Estimates for ideal, clean interfaces

## C2/m Lu2Si2O7(110) on R-3m NaRhO2(10-14)
ML-predicted r2SCAN+rVV10 results
work per unit area to separate the interface into two free surfaces: 1.25 J/m^2

## Pm-3m LuPd(111) on Fm-3m PaAs(100)
ML-predicted r2SCAN+rVV10 results
work per unit area to separate the interface into two free surfaces: 2.23 J/m^2

## Fm-3m NaCl(100) on I4/mmm Ba3In2O6(001)
ML-predicted r2SCAN+rVV10 results
work per unit area to separate the interface into two free surfaces: 0.4 J/m^2

## P42/mnm TaO2(100) on Im-3m Na(100)
ML-predicted r2SCAN+rVV10 results
work per unit area to separate the interface into two free surfaces: 0.81 J/m^2

## CuMnAs(001)/Nb<sub>3</sub>Au(111) interface
ML-predicted r2SCAN+rVV10 results
work per unit area to separate the interface into two free surfaces: 3.61 J/m^2

## Pd<sub>3</sub>Te<sub>2</sub>(010)/YIr<sub>2</sub>(110) interface
ML-predicted r2SCAN+rVV10 results
work per unit area to separate the interface into two free surfaces: 3.1 J/m^2

## Ti<sub>3</sub>Al(20-21)/Cd(0001) interface
ML-predicted r2SCAN+rVV10 results
work per unit area to separate the interface into two free surfaces: 2.41 J/m^2

## Co<sub>2</sub>Si(101)/Ag(110) interface
ML-predicted r2SCAN+rVV10 results
work per unit area to separate the interface into two free surfaces: 2.7 J/m^2

## VIr<sub>3</sub>(100)/Ta<sub>2</sub>C(0001) interface
ML-predicted r2SCAN+rVV10 results
work per unit area to separate the interface into two free surfaces: 6.92 J/m^2

## MoP(0001)/Hf<sub>3</sub>Ge<sub>2</sub>(110) interface
ML-predicted r2SCAN+rVV10 results
work per unit area to separate the interface into two free surfaces: 4.53 J/m^2

## PdSb<sub>2</sub>(111)/Cu(111) interface
ML-predicted r2SCAN+rVV10 results
work per unit area to separate the interface into two free surfaces: 2.25 J/m^2

## Fm-3m TaC(100) on P63/mmc CuS(0001)
ML-predicted r2SCAN+rVV10 results
work per unit area to separate the interface into two free surfaces: 1.77 J/m^2

## LaSn<sub>3</sub>(110)/TaIr<sub>3</sub>(111) interface
ML-predicted r2SCAN+rVV10 results
work per unit area to separate the interface into two free surfaces: 2.87 J/m^2

## W(110)/KMgF<sub>3</sub>(110) stack
ML-predicted r2SCAN+rVV10 results
remark: this method failed a lab check: a work of adhesion's change between two substrates
reversible work per unit area to separate the interface into two free surfaces: 0.73 J/m^2

## Ir<sub>3</sub>Si(101)/cubic LaAlO<sub>3</sub>(110) interface
ML-predicted r2SCAN+rVV10 results
remark: this method failed a lab check: work of separation
work per unit area to separate the interface into two free surfaces: 1.56 J/m^2

## Zn(0001)/Ti-terminated TiB<sub>2</sub>(0001) stack
ML-predicted r2SCAN+rVV10 results
remark: this method has passed no lab check, and failed one on pairs that react
reversible work per unit area to separate the interface into two free surfaces: 3.54 J/m^2

## Ta<sub>2</sub>GaC(0001)/Sn(100) interface
ML-predicted r2SCAN+rVV10 results
work per unit area to separate the interface into two free surfaces: 3.22 J/m^2

## MgGeP<sub>2</sub>(100)/Rb<sub>3</sub>AuO(100) interface
ML-predicted r2SCAN+rVV10 results
work per unit area to separate the interface into two free surfaces: 1.5 J/m^2

## NdS(100)/NbRu(110) interface
ML-predicted r2SCAN+rVV10 results
work per unit area to separate the interface into two free surfaces: 2.2 J/m^2

## P6/mmm NbAu2(10-10) on Fm-3m ZrN(100)
ML-predicted r2SCAN+rVV10 results
work per unit area to separate the interface into two free surfaces: 2.66 J/m^2

## CoSi<sub>2</sub>(110)/AlSb(110) interface
ML-predicted r2SCAN+rVV10 results
remark: this method failed a lab check: work of separation
work per unit area to separate the interface into two free surfaces: 1.58 J/m^2

## NiS(11-20)/Y<sub>2</sub>C(0001) interface
ML-predicted r2SCAN+rVV10 results
work per unit area to separate the interface into two free surfaces: 3.41 J/m^2

## Pt(100)/Y<sub>3</sub>GaO<sub>6</sub>(110) interface
ML-predicted r2SCAN+rVV10 results
remark: this method failed a lab check: work of separation
work per unit area to separate the interface into two free surfaces: 1.41 J/m^2

## W(110)/Na<sub>2</sub>O(111) stack
ML-predicted r2SCAN+rVV10 results
remark: this method failed a lab check: a work of adhesion's change between two substrates
reversible work per unit area to separate the interface into two free surfaces: 0.53 J/m^2